| compound | symmetry | functional | result |
|---|---|---|---|
| Ca1 Fe1 O6 Sr1 V1 | Pm | ML-r²SCAN+U | C11 279 GPa |
| Ca1 Cs1 O3 Tl1 | C222 | ML-r2SCAN | frequency ω of the strongest infrared-active mode 343 cm⁻¹ |